Learned estimates of DFT results for possibly hypothetical materials (not first-principles results):

Q: What does ML-r²SCAN+rVV10 give for Cs2Hg2RuCl8 (cesium mercury ruthenium chloride) [C2/m, No. 12]?
A: The electron effective mass m* is 1.14 m_e.